Rough figures, taken from calculations and perturbed at random.

The approximate HSE prediction for the Eb for neutral pair from neutral constituents (positive means attraction) of an indium–lithium defect pair (In_Ga–Li_i) in zinc-blende GaAs is 0.1 eV.
In the case of a nitrogen–nitrogen defect pair (N_O–N_O) in Si2N2O (No. 36), the Eb for neutral pair from neutral constituents (positive means attraction) from approximate HSE is about 0.99 eV.
With approximate HSE, the Eb for neutral pair from neutral constituents (positive means attraction) for Ga on As's site next to In on Ga's site in zinc-blende GaAs (F-43m) is 0.13 eV.
For reference, the approximate HSE Eb for neutral pair from neutral constituents (positive means attraction) for a tungsten–vacancy defect pair (W_Hf–V_O) in ZrHfO4 (No. 7, ordered alloy phase) is about 1.3 eV.
Within the approximate HSE approximation, the Eb for neutral pair from neutral constituents (positive means attraction) for B on Si's site next to F on C's site in 4H-SiC (P63mc) takes the value about 3.83 eV.
For a system consisting of a carbon–carbon defect pair (C_As–C_As) in zinc-blende GaAs, the approximate HSE Eb for neutral pair from neutral constituents (positive means attraction) is 0.0 eV.
The approximate HSE functional places the Eb for neutral pair from neutral constituents (positive means attraction) for a carbon–carbon defect pair (C_N–C_N) in sinoite (Si2N2O) at -0.17 eV.
Approximate HSE predicts the Eb for neutral pair from neutral constituents (positive means attraction) for Se on S's site next to a vacancy of Mo in 2H-MoS2 (P63/mmc) to be 0.40 eV.
What does approximate HSE give for the Eb for neutral pair from neutral constituents (positive means attraction) of an aluminum–gallium defect pair (Al_Ga–Ga_i) in wurtzite GaN (remark: the host may rearrange around Al_Ga–Ga_i(+1))? about 0.23 eV.
The approximate HSE data give the Eb for neutral pair from neutral constituents (positive means attraction) for a carbon–germanium defect pair (C_O–Ge_Si) in alpha-quartz SiO2 (remark: C_O–Ge_Si can rearrange into a lower defect) as about 0.4 eV.
In the case of a fluorine–vacancy defect pair (F_O–V_Zr) in ZrHfO4 (No. 7, ordered alloy phase) (remark: the host may rearrange around F_O–v_Zr(0); F_O–v_Zr can rearrange into a lower defect; v_Zr(0) can rearrange into a lower defect; the host may rearrange around v_Zr(0); v_Zr can rearrange into a lower defect), the Eb for neutral pair from neutral constituents (positive means attraction) from approximate HSE is about 4.47 eV.
Next is C on O's site next to S on O's site in α-quartz SiO2 (P3221), where approximate HSE puts the Eb for neutral pair from neutral constituents (positive means attraction) at 0.52 eV.
This section concerns a boron–gallium defect pair (B_Ga–Ga_i) in wurtzite GaN (No. 186), whose Eb for neutral pair from neutral constituents (positive means attraction) in approximate HSE is 3.86 eV.
Method: approximate HSE; property: Eb for neutral pair from neutral constituents (positive means attraction); structure: an oxygen–vacancy defect pair (O_As–V_As) in zinc-blende AlAs (remark: the host may rearrange around O_As–v_As(0); O_As–v_As can rearrange into a lower defect); value: 1.67 eV.
With the approximate HSE functional, the Eb for neutral pair from neutral constituents (positive means attraction) for a sodium–vacancy defect pair (Na_Cd–V_Te) in zinc-blende CdTe works out to 1.49 eV.
